Read every value below as a machine-learned estimate of what the stated method would give, not as a calculation or measurement. Some random noise has been added.

If you need the overall cluster binding energy (all species neutral, positive when more stable than the fully separated parts) for a single In3PV defect in Si, ML-predicted HSE06 gives 7.1 eV.
In ML-predicted r²SCAN, the dopant segregation energy (positive if the dopant prefers the semiconductor interior to every interface site) associated with the Ni_i defect placed at the Sr5Ge3 (relaxed from COD 8101451)-on-Si (110) interface (remark: an idealized interface) is about -1.3 eV.
Method: ML-predicted HSE06; property: complex binding energy (neutral pair from neutral constituents, > 0 is attractive); structure: Pt_i-Ca_Ge in α-Ge; value: 1.8 eV.
The short answer is that the ML-predicted HSE06 binding energy (positive if they attract) (between neutral defects) for a complex of substitutional P on the In site and the Mn interstitial in CuAu-I ordered In₀.₅Ga₀.₅As (an ordered alloy) is about 1.8 eV.
For V_Ga-Pd_i in CuAu-type In0.5Ga0.5As (chemically ordered alloy), we find the ML-predicted HSE06 binding energy (positive if they attract) (between neutral defects) to be 2.5 eV.
The ML-predicted HSE06 result for the binding energy (positive if they attract) (between neutral defects) of the complex formed by Cl at the C position and Sb at the Si position in 3C-silicon carbide is 0.41 eV.
At the ML-predicted r²SCAN level, the dopant segregation energy (best interface site relative to the semiconductor interior, negative if the interface is preferred) for C at an interstitial site in the interfacial region of Ti3Pt5/Si (111) (remark: an idealized interface) is about -1.8 eV.
The ML-predicted r²SCAN value of the relaxed film-substrate work of separation for NiAl (110) deposited over 6.0 atoms of P per square nanometre on ZrC (001) (remark: not checked against measurements) is 1.5 J/m^2.
ML-predicted r²SCAN interfacial work of separation for the Sb (0001)/NaCl (001) stack with 6.5 atoms of C per square nanometre between the layers (remark: not checked against measurements): 0.0 J/m^2.
For reference, the ML-predicted HSE06 pair binding energy for neutral defects (> 0 is attractive) for a bismuth substitutional on arsenic paired with interstitial chlorine in cubic BAs (F-43m) is 0.26 eV.
Question: For a single Ge atom replacing Si at the buried interface of Sc2Pt (relaxed from COD 2106085)-covered Si (111) (remark: an idealized interface), what is the dopant segregation energy in ML-predicted r²SCAN? Answer: -0.4 eV.
For Li on Si's site next to interstitial Li in diamond cubic Si (Fd-3m), the association energy for neutral defects (energy released on pairing) expected from ML-predicted HSE06 is about 1.6 eV.
With exchange and correlation described by ML-predicted HSE06, the binding energy (positive if they attract) (between neutral defects) for a substitutional germanium impurity at the gallium site adjacent to a sulfur interstitial defect in wurtzite gallium nitride is 1.7 eV.
The interface segregation energy (lowest-energy interface site minus semiconductor bulk site) for a single Nb interstitial at the buried interface of Hf3Ge2-covered Si (001) (remark: an idealized interface), according to ML-predicted r²SCAN, is -2.5 eV.
Turning to the H interstitial sitting between the Ni2Si (Co2Si type) film and the Ge (110) surface (remark: an idealized interface), the ML-predicted r²SCAN best-site segregation energy (interface minus semiconductor interior) amounts to about -1.1 eV.
The ML-predicted r2SCAN+rVV10 result for the separation energy per unit area (after relaxation, impurity kept on the side that minimizes the energy) of the Tl (0001)/MoB2 (01-12) junction incorporating S impurities at 1.3e15 cm⁻² (remark: this method has passed no lab check, and failed one on pairs that react) is about 0.9 J/m^2.
The ML-predicted HSE06 value of the complex binding energy (sum of the two neutral formation energies minus that of the neutral pair) for a pair of adjacent defects in 1L-WS2 comprising one Cu atom adsorbed on the sheet and substitutional Au on the W site is about 2.5 eV.
